Calculated results with some random noise added

Within approximate HSE06 hybrid DFT, the Sr-Ta pair (Sr_Hf–Ta_Hf) in polar orthorhombic hafnium dioxide (Pca21) is found to have a binding energy (positive if they attract) (between neutral defects) of 3.79 eV.